Estimates from a network trained on simulations for materials that may not exist (not first-principles results).

formula; space group; functional; CBM effective mass [m_0]
PtSrSe₂; No. 26; ML-HSE06 with spin-orbit coupling where it matters, over all directions; 0.5
Hg₃Tl₁₀TePCl₂₅; No. 2; ML-r²SCAN+rVV10; 3
zirconium pyroarsenate (ZrAs₂O₇); No. 33; ML-r²SCAN; 0.8
Sn₇H₁₂Ag₃N₃O₆S; No. 2; ML-r²SCAN+rVV10; 0.7
HfCoAgO₃; No. 11; ML-r²SCAN; 0.9
B₁₇H₁₃BrFNO; No. 2; ML-r²SCAN+rVV10; 7
TiH2I3; P63/mmc; ML-r²SCAN+U+rVV10; 5
Na₂Fe·5H₂O; No. 63; ML-r²SCAN+rVV10; 0.6